Estimates, from a fitted model

For each compound: ML-estimated formation enthalpy [eV/atom]; ML-estimated melting point [K]; ML-estimated incompressibility [gigapascals]; ML-estimated highest phonon frequency [wavenumbers]; ML-estimated thermal expansion coefficient [10⁻⁶/K]
Sr3AsN = -1.07 1689 55 320 12.7
Ni3O4 = -1.12 1615 168 620 10.5
Ti4Au = -0.23 1572 132 290 10.6
Nd4CoO7 = -3.30 2148 143 620 11.3
SrPr2NiO5 = -2.98 2178 123 720 12.2
GdPb (space group Pbcm) = -0.69 1654 55 130 15.0
Ca2CoNbO6 = -2.81 2245 171 810 10.6
PbHg (space group Pm-3m) = -0.05 501 36.8 75 32.8
Li3CuCl5 = -1.65 701 26.0 400 28.0
Na3F2 = -2.40 983 36.5 250 37.6
Ca3As2 (tricalcium diarsenide) = -1.28 1797 44.5 240 16.1
Ni2As = -0.29 1278 165 280 14.6
Ga7S10 = -1.07 1387 47.2 410 9.6
SrCeSe3 (space group Pnma) = -2.08 1570 50 210 12.6
Mn8V6O23 = -2.30 1408 106 880 8.7
RbBrO2F2 = -1.16 484 15.0 750 52.2
K2CuO2 = -1.29 1146 43.9 610 22.9
BeWO4 (beryllium tungstate) = -2.51 1528 174 1000 6.7
La2PrMoClO7 = -3.20 1886 92 870 10.8
MgAs2 = -0.41 1026 41.1 310 6.3
La(VF6)F2 = -3.42 692 34.1 790 15.1
AsCl5 = -0.59 248 7.6 470 32.3
HfC4 = -0.15 2563 196 1600 6.3
Re3Mn = 0.00 2502 326 190 8.1